Estimates for ideal, clean interfaces

formula & method & remark & work of separation [J/m²] \\
\hline
corundum-structured In$_2$O$_3$(01−12) with a Ba(110) overlayer & ML-predicted r2SCAN+rVV10 & this method failed a lab check: a work of adhesion's change between two substrates & 2.56 \\
Im-3m Fe(110) on R-3c Ga2O3(10-11) & ML-predicted r2SCAN+rVV10 & this method failed a lab check: work of separation & 2.33 \\
MgSe$_2$(100)/InBr(010) & ML-predicted r2SCAN+rVV10 & - & 0.36 \\
Ca(111) on Mo2N(100) (anti-anatase structure) & ML-predicted r2SCAN+rVV10 & this method has passed no lab check, and failed one on pairs that react & 2.05 \\